Q: What does ML-r2SCAN with HSE06 band edges give for the PdSn4–GaAs(001) interface (remark: this method failed a lab check)?
A: The electron barrier height is 0.70 eV.

Q: What does ML-r2SCAN give for Bi and Pt on each other's sites in PtAuInBi in P3m1 (charge: 0)?
A: The swap energy ΔE_swap for two nearby atoms is 1.87 eV.

Q: What does an ML model of a dielectric-dependent hybrid + spin-orbit coupling give for the junction between AgTaO3 and PbTi0.75Ge0.25O3 (substrate: LaAlO3(001)) (remark: this method failed a lab check)?
A: The valence band offset Ev(AgTaO3) − Ev(PbTi0.75Ge0.25O3) is -0.46 eV.

Q: What does ML-r2SCAN+rVV10 give for 1L antimonene contacted by Pd(110)?
A: The unrelaxed W_sep is 3.13 J m-2.

Task: estimate the ML-r2SCAN with hybrid band edges result for amorphous P0.9Be0.1S2.35 on 3C-SiC (remark: a learned potential made the glass; this method failed a lab check).
Answer: CBO (P0.9Be0.1S2.35 relative to 3C-SiC) 2.38 eV

Task: estimate the ML-r2SCAN+rVV10 result for CdPd2As6 in R-3.
Answer: shear modulus μ 31.8 GPa

Q: What does ML-r2SCAN+U and HSE06 give for Ca3V8SnO17 in R3m?
A: The ε∞ is 4.44.

Q: What does ML-r2SCAN give for a (1 0 0)-oriented surface of Fe3TcO8 in C2 (from the bulk band edges)?
A: The ionisation energy is 6.95 eV.